Machine-learning estimates, not calculations

| crystal | symmetry | system | method | result |
|---|---|---|---|---|
| monoclinic HfO2 | P21/c | Ag on Hf's site next to S on O's site | ML-HSE06 hybrid DFT | E_bind for neutral pair from neutral constituents (> 0 is attractive) 4.28 eV |
| monoclinic Ga2O3 | - | Ta(Ga)-Li(Ga) | estimated HSE06 hybrid DFT | E_bind for Fermi energy at mid-gap (> 0 is attractive) 2.03 eV |